Output of a DFT surrogate for possibly hypothetical materials (not first-principles results).

ML-r2SCAN+rVV10 run on amorphous Pb54Al40Nb6 oxide (remark: a learned potential made the glass) finished: Young's modulus E = 47.3 GPa
ML-r2SCAN run on amorphous Si70Al18La12 oxide (remark: a learned potential made the glass) finished: formation energy per atom = -3.05 eV per atom
ML-r2SCAN+U, with HSE06's ε∞ run on monoclinic PbAsO3 [P21/m, #11] finished: εs = 26.1
ML-r2SCAN run on monoclinic Au2ZrTiO5 [Cm, #8], single Ti ↔ Zr site swap, charge: 0 finished: formation energy of a close antisite pair = -0.39 eV
ML-r2SCAN+rVV10 and HSE06 run on trigonal K6Pd3Br4Cl8 [P3, #143] finished: high-frequency dielectric constant = 2.97
ML-r2SCAN+U run on Li6MnO4 [P42/nmc] finished: electron band mass = 0.64 m0
ML-r2SCAN+rVV10 run on film of DyH2 (111) (Fm-3m) on CdSiAs2 (110) (I-42d) (remark: this method failed a lab check) finished: ideal work of separation (W_sep) = 1.46 J m-2
ML-HSE06 run on rhombohedral Zn3GaAu8 [R3m, #160] finished: estimated band-gap energy = 0.00 eV
ML-r2SCAN+rVV10 run on a-Si0.78B0.22O1.35N0.36 (remark: a learned potential made the glass) finished: formation energy per atom = -2.41 eV per atom
ML-r2SCAN with hybrid band edges run on a-Sc0.8Hf0.2O0.97N0.42/4H-SiC insulator-semiconductor interface (remark: a learned potential made the glass; this method failed a lab check) finished: conduction band discontinuity (Sc0.8Hf0.2O0.97N0.42 minus 4H-SiC) = 0.07 eV
ML-r2SCAN+rVV10 run on film of Sb2Te3 (0001) (R-3m) on LiAlGe (100) (F-43m) (remark: this method failed a lab check) finished: ideal work of separation (W_sep) = 0.72 J m-2
ML-r2SCAN run on monoclinic CaMnBeP2(001) [P21/m, #11] finished: r²SCAN adsorption energy of O = -0.59 eV
ML-r2SCAN+rVV10 run on Fm-3m TiN(100) on Fm-3m MgS(100) (remark: this method failed a lab check) finished: ideal work of separation (W_sep) = 0.59 J m-2
ML-BEEF-vdW run on orthorhombic MnFe6Mg5 [Cmmm, #65] finished: enthalpy of formation = 0.21 eV per atom
ML-r2SCAN run on monoclinic Ni8OCl3(11-2) [P2/m, #10] finished: WF = 4.85 eV
ML-r2SCAN+rVV10 run on Ag2ZnSiTe2S2 [C2], (101) surface finished: specific surface energy = 0.45 J m-2